Fe(SeO3)F (P2_1/c, No. 14) / ML-r²SCAN+U / phonon band centre: 352 cm-1
LaScNiSnO6 (P-1) / ML-DFT-r2SCAN / elastic modulus (E): 194 GPa
CaSnTeSe (P3m1, No. 156) / ML-r²SCAN+rVV10 / bandgap calculated with spin–orbit coupling (SOC): 0.80 eV
Sr9Y6P5Pd20 (P6/mmm, No. 191) / ML-DFT-r2SCAN / minimum plasma frequency: 1.28 eV
CuHg2RbSe4 (Pmn2_1, No. 31) / ML-DFT-r2SCAN / AU: 0.95
PaOCl3 (C2/m, No. 12) / ML-r²SCAN+rVV10 shifted to the HSE06 gap / Abbe coefficient: 21.5
HgMo7H18C7Br2N2 (P-1) / ML-r²SCAN+rVV10 shifted to the HSE06 gap / static electronic birefringence: 0.28
Zr2Rh (I4/mmm) / ML-DFT-r2SCAN / highest plasma frequency ωp in any direction: 4.67 eV